Pb (111) on top of Ti-terminated Mn5Si3-type Ti5Si3 (0001) | ML-r2SCAN+rVV10 (remark: this method failed a lab check) | separation work 1.9 J/m²
Ta(110) on TiN(001) (rock salt structure) | ML-r2SCAN+rVV10 (remark: this method failed a lab check) | separation work 3.0 J/m²
Mo(110) on ZnTiO3(0001) (ilmenite structure) | ML-r2SCAN+rVV10 (remark: this method failed a lab check) | separation work 1.6 J/m²
Co (0001) on top of C-terminated tungsten carbide-type MoC (0001) | ML-r2SCAN+rVV10 (remark: this method failed a lab check) | separation work 5.9 J/m²
Rh(001) on Sn-ended CaSnO3(010) (orthorhombic perovskite structure) | ML-r2SCAN+rVV10 (remark: this method failed a lab check) | separation work 2.3 J/m²
Ce(001) on TiSi-ended Ti5Si3(10−11) (Mn5Si3 structure) | ML-r2SCAN+rVV10 (remark: this method failed a lab check) | separation work 2.9 J/m²
Ga (010) on top of K-terminated cubic perovskite-type KMgF3 (001) | ML-r2SCAN+rVV10 (remark: this method failed a lab check) | separation work 0.2 J/m²
Pb(111) on MgO(001) (rock salt structure) | ML-r2SCAN+rVV10 (remark: this method failed a lab check) | separation work 0.4 J/m²